Estimated by a model fitted to DFT

1. Nb₅Si₃(110)/body-centered cubic W(110): surrogate r2SCAN+rVV10 work of separation (WoS) 5.04 J/m2
2. TiS₃(101̄)/Y₂Si₂O₇(110): surrogate r2SCAN+rVV10 work of separation (WoS) 0.47 J/m2
3. FeCo(110)/tetragonal YSi₂(103): surrogate r2SCAN+rVV10 work of separation (WoS) 3.23 J/m2
4. B₆P(0001)/B₆As(0001): surrogate r2SCAN+rVV10 work of separation (WoS) 5.75 J/m2
5. ZrPtGe(100)/Cr₅B₃(112): surrogate r2SCAN+rVV10 work of separation (WoS) 4.23 J/m2
6. LiF(100)/RbO(001): surrogate r2SCAN+rVV10 work of separation (WoS) 0.19 J/m2
7. film of Pt₃Sn(111) on MoN-terminated MoN(112̄0) (δ-MoN type): surrogate r2SCAN+rVV10 (remark: this method has passed no lab check, and failed one on pairs that react) interfacial cleavage energy 2.9 J/m2
8. Fm-3m PbS(100) on I-42d AgAlSe2(101): surrogate r2SCAN+rVV10 work of separation (WoS) 0.49 J/m2
9. Mg(101̄0)/Mo₃Ge(111): surrogate r2SCAN+rVV10 work of separation (WoS) 2.63 J/m2
10. Sc₅Si₃(0001)/SiTe₂(0001): surrogate r2SCAN+rVV10 work of separation (WoS) 2.67 J/m2
11. YH₂(111)/LuNiSb(100): surrogate r2SCAN+rVV10 (remark: this method failed a lab check: work of separation) work of separation (WoS) 1.5 J/m2
12. film of Ir(001) on N-terminated Ta₂N(0001) (ε-Fe2N type): surrogate r2SCAN+rVV10 (remark: this method has passed no lab check, and failed one on pairs that react) interfacial cleavage energy 3.43 J/m2
13. Fm-3m DyH2(111) on Pnma SrCaSi(001): surrogate r2SCAN+rVV10 (remark: this method failed a lab check: work of separation) work of separation (WoS) 0.97 J/m2
14. β-Co(110)/Ag(111): surrogate r2SCAN+rVV10 work of separation (WoS) 2.71 J/m2
15. Hf₂Si(001)/ZnF₂(100): surrogate r2SCAN+rVV10 (remark: this method failed a lab check: work of separation) work of separation (WoS) 2.74 J/m2
16. LaCd(110)/SrPd₅(0001): surrogate r2SCAN+rVV10 work of separation (WoS) 3.73 J/m2
17. NbGe₂(101̄0)/RbLuSe₂(101̄1): surrogate r2SCAN+rVV10 (remark: this method failed a lab check: work of separation) work of separation (WoS) 0.88 J/m2
18. WC(101̄0)/WS₂(0001): surrogate r2SCAN+rVV10 (remark: this method failed a lab check: work of separation) work of separation (WoS) 0.43 J/m2
19. VP(101̄0)/WTe₂(001): surrogate r2SCAN+rVV10 work of separation (WoS) 0.38 J/m2
20. GeSb₂Te₄(0001)/K₂S₃(010): surrogate r2SCAN+rVV10 work of separation (WoS) 0.33 J/m2
21. P4/mmm TaRu(101) on I41/amd CaCrO4(100): surrogate r2SCAN+rVV10 (remark: this method failed a lab check: work of separation) work of separation (WoS) 2.7 J/m2
22. SrSn₂As₂(0001)/InAs(110): surrogate r2SCAN+rVV10 (remark: this method failed a lab check: work of separation) work of separation (WoS) 0.38 J/m2
23. Fm-3m ThN(111) on R-3m Ca2PI(10-14): surrogate r2SCAN+rVV10 (remark: this method failed a lab check: work of separation) work of separation (WoS) 0.91 J/m2
24. film of CuAu(101) on TiAl-terminated Ti₃AlN(001) (antiperovskite type): surrogate r2SCAN+rVV10 (remark: this method has passed no lab check, and failed one on pairs that react) interfacial cleavage energy 2.97 J/m2